{"formula": "YNiAg", "sg": "Imma", "xc": "ML-DFT (r2SCAN)", "formation energy [eV per atom]": -0.25}
{"formula": "NiGaS2Cl", "sg": "Cc, no. 9", "xc": "ML-r²SCAN+rVV10", "formation energy [eV per atom]": -0.80}
{"formula": "Cu2InIrO6", "sg": "P21/c, no. 14", "xc": "ML-DFT (r2SCAN)", "formation energy [eV per atom]": -0.99}
{"formula": "CuReCl2F4", "sg": "P-3m1", "xc": "ML-r²SCAN+rVV10", "formation energy [eV per atom]": -1.67}